Approximate values from a learned model for known or invented materials

## Ta4AgGe3N11 (F-43m)
ML-r²SCAN results
density ρ: 8.9 g cm⁻³

## tetragonal TlCsSe2 (I-42d, no. 122)
ML-r²SCAN+rVV10 results
spin-orbit-corrected formation energy per atom: -0.8 eV atom⁻¹

## orthorhombic SrKPO4 (Pnma, no. 62)
ML-r²SCAN+rVV10 results
elastic stiffness C12: 41 GPa

## Fm-3m KCl(110)/P3221 SiO2(10-10) interface
ML-r²SCAN+rVV10 results
potential step due to the interface dipole: -2.5 eV

## Al3PSe3 (R-3)
ML-r²SCAN shifted to the HSE06 gap results
direct-transition absorption onset at α = 1 × 10⁴ cm⁻¹: 3.1 eV

## tetragonal CoBe2Hf (P4/nmm, no. 129)
ML-r²SCAN results
max. atomic moment: 1.1 μB

## monoclinic GaZn11Mg (C2/m, no. 12)
ML-r²SCAN results
maximum ρλ over the transport axes: 14 ×10⁻¹⁶ Ω m²

## P42/mnm SnO2(110) on an I4/mmm Sr4As2O(001) substrate
ML-r²SCAN+rVV10 with HSE06 band edges results
E_c(SnO2) - E_c(Sr4As2O): -1.9 eV